## hcp Lu(10-11)/rhombohedral SbI3(0001)
ML-r²SCAN+rVV10 with HSE06 band edges results
remark: this method failed a lab check
φBn: 0.6 eV

## Pm-3m PrMg(100) on R3m InSe(0001)
ML-r²SCAN+rVV10 with HSE06 band edges results
remark: this method failed a lab check; 4f levels left out
φBn: 0.8 eV

## R32 Ni3S2(01-12) on R3c LiTaO3(11-20)
ML-r²SCAN+rVV10 with HSE06 band edges results
remark: this method failed a lab check
φBn: 1.5 eV

## Pmn21 WTe2(001) on Fm-3m CaO(100)
ML-r²SCAN+rVV10 with HSE06 band edges results
remark: this method failed a lab check
φBn: 4.2 eV

## Fm-3m ScSb(100) on P4/nmm CaHCl(001)
ML-r²SCAN+rVV10 with HSE06 band edges results
remark: this method failed a lab check
φBn: 1.8 eV

## I4/mcm CuAl2(101) on P63mc AlN(10-10)
ML-r²SCAN+rVV10 with HSE06 band edges results
remark: this method failed a lab check
φBn: 2.6 eV

## fcc Au(111)/monoclinic Cu2SnS3(010)
ML-r²SCAN+rVV10 with HSE06 band edges results
remark: this method failed a lab check
φBn: 0.0 eV

## rhombohedral HgIn(01-12)/half-Heusler LiZnP(110)
ML-r²SCAN+rVV10 with HSE06 band edges results
remark: this method failed a lab check
φBn: 1.1 eV